Approximate values: calculated results with some random noise added.

The short answer is that the approximate r²SCAN (VASP, relaxed) E_seg (bulk → site) for the Se-doped a-Ti0.50(Si,Ge)0.50/Si0.5Ge0.5 contact (wide-cell sample 7, dopant on Ge site 7 in plane 3, with 2 Ge and 2 Si neighbors) is -1.8 eV.
Question: For the S-on-Si defect in atomic layer 1 (site 1, next to 4 Si atoms) of the Si/amorphous Ti0.33Si0.67 junction, sample 3, what is the E_seg (bulk → site) in approximate r²SCAN (VASP, relaxed)? Answer: -1.3 eV.
The table lists the approximate r²SCAN (Ansatz, on VASP's structure) E_seg (bulk → site) for the Se-on-Si defect in atomic layer 2 (site 2, next to 4 Si atoms) of the Si/amorphous Ni0.50Si0.50 junction, sample 4 as about -1.60 eV.
The approximate r²SCAN (Ansatz, on VASP's structure) number for the E_seg (bulk → site) of S_Ge on the film side of the a-Ti0.62(Si,Ge)0.38/Si0.5Ge0.5 interface (site 6, coordinated by 7 Ti and 2 Si, sample 4) is -2.8 eV.
Turning to the Se-on-Si defect in atomic layer 1 (site 1, next to 4 Si atoms) of the Si/amorphous Ti0.33Si0.67 junction, sample 3, the approximate r²SCAN (VASP, relaxed) E_seg (bulk → site) amounts to -1.25 eV.
The entry for the Sb-doped a-Ni0.50Si0.50/Si contact (sample 3, dopant on Si site 1 in the film, coordination 1 Ni + 3 Si) records the approximate r²SCAN (VASP, relaxed) E_seg (bulk → site) as -0.8 eV.
